A fitted model's guesses for possibly hypothetical materials:

According to ML-r2SCAN, ZnIn2Te4Se6 (space group P-1) has an electronic permittivity by r2SCAN of 11.7.